formula, method, n-type barrier height [eV]
zinc aluminate (001) (spinel structure)/tantalum(110) interface, ML-r2SCAN+rVV10 with HSE06 band edges, 1.91
strontium fluoride (111) (fluorite structure)/silver(111) interface, ML-r2SCAN+rVV10 with HSE06 band edges, 3.66